ThCu3MoPbO10 (space group I41/a)
functional: ML-r2SCAN
universal elastic anisotropy (A_U): 0.46

B1 Ge1 Ni2 (space group P21/m)
functional: ML-r2SCAN
specific heat at constant volume at 298 K: 0.419 J/g·K

Al3 Ga3 Sb1 (space group P63/m)
functional: ML-r2SCAN
hyperbolic window width: 0.000 eV

Be1 Te2 Zn1 (space group I-42d), absolute temperature 300 K
functional: ML-r2SCAN
thermal-conductivity-weighted median phonon lifetime: 105 ps

V3SeTe3 (space group P63/m)
functional: ML-r2SCAN+rVV10
bulk modulus: 43 GPa

Ca1 Mn1 O12 P4 (space group C2/c)
functional: ML-r2SCAN + SOC
linear-in-k valence-band spin-splitting parameter: 0.0000 eV Å

amorphous Zr22Te78
functional: ML-r2SCAN+rVV10
remark: a learned potential made the glass
average coordination number Z: 3.4

B1 Ca1 (space group P4132)
functional: ML-r2SCAN
net magnetic moment μ: 0.001 Bohr magnetons per atom

In6 Sn1 Sr1 (space group Cmmm)
functional: ML-r2SCAN
ε″ (interband, 3 eV): 6.92

Sr3ZrVAg3Pt8Rh6 (space group P3m1)
functional: ML-r2SCAN
plasmonic quality factor −ε_1/ε_2 at 633 nm: 0.24

Ni(001) deposited on SnO2(101)
functional: ML-r2SCAN+rVV10
remark: this method failed a lab check
W_adh (upper limit 2 × metal surface energy): 2.57 J/m2

Y2NbIr4Sn3 (space group P-4m2)
functional: ML-r2SCAN
mass density: 11.1 g/cm^3

LaZnAsO (space group R-3m)
functional: ML-r2SCAN+rVV10
vibrational free energy F_vib at T = 200 K: 14.3 meV atom⁻¹

C1 In2 P1 Zr4 (space group P-3m1)
functional: ML-r2SCAN
speed of sound (longitudinal): 5.60 km s⁻¹

Br2 Hg4 I2 O1 Se1 (space group I4/mmm)
functional: ML-r2SCAN+U+rVV10
mass density: 7.34 g/cm^3

Li1 O7 Rb4 Si2 (space group P-1)
functional: ML-r2SCAN and HSE06
wavenumber ν̃ of the most intense IR line: 941 1/cm

In4 Mg1 Rh1 (space group Pmma)
functional: ML-r2SCAN
stiffness matrix element C44: 35.5 GPa

Cr1 Cu1 Ge1 S4 (space group Imma)
functional: ML-r2SCAN
bandgap pressure coefficient α_P: 5 meV/GPa

Cu1 Fe1 Ir2 Mg2 O12 (space group P312)
functional: ML-r2SCAN+U
ε″ (interband, 1.5 eV): 10.6

lenaite (AgFeS2), (110) surface plane
functional: ML-r2SCAN
position of filled surface states above the valence band edge: 0.147 eV

Ir2 Mo1 Ni8 (space group P4bm)
functional: ML-r2SCAN
cohesive energy: 5.18 eV per atom

Bi2 Ca1 F8 (space group C2/m)
functional: ML-r2SCAN+U shifted to the HSE06 gap
zero-frequency electronic refractive index: 1.71

RaAl2Si2O8 (space group C2/c)
functional: ML-r2SCAN + SOC
E_g (r2SCAN+SOC): 5.39 eV

SrTiN2(001) [P4/nmm]/CdS(110) [F-43m] heterojunction
functional: ML-r2SCAN+rVV10 with HSE06 band edges
conduction band discontinuity ΔE_c (positive if higher in the film): 0.94 eV

BaSi2P2 (space group P21/c)
functional: ML-HSE06
predicted E_gap with SO coupling: 1.66 eV

Al1 Co2 Mg4 (space group R-3m)
functional: ML-r2SCAN
optical absorption per unit volume of a small spherical particle in water between 400 and 700 nm: 15.8 μm²/μm³

Sr2PdO3(001) [Immm]/InGaAs2(100) [P-4m2] [zincblende (110)] interface
functional: ML-r2SCAN+rVV10
smallest cross-interface atomic separation: 2.16 Å

O2 Sr1 Ti4 Zn1 (space group P-6m2)
functional: ML-r2SCAN
ε″ (interband, 3 eV): 10.3

Fd-3m LaRh2(100) on Im-3m K(110)
functional: ML-r2SCAN+rVV10
ΔΦ (film relative to the substrate): 1.48 eV

Al4 As4 S1 Zn1 (space group R3m)
functional: ML-r2SCAN
stiffness matrix element C12: 46 GPa

Gd2 Ir2 Te7 (space group Fd-3m)
functional: ML-r2SCAN
ε″ (interband, 0.5 eV): 25.5

Al1 Pt6 Rh1 Sr2 Ti6 Y2 (space group C2/m)
functional: ML-r2SCAN
r.m.s. Fermi speed: 2.32 ×10⁵ m/s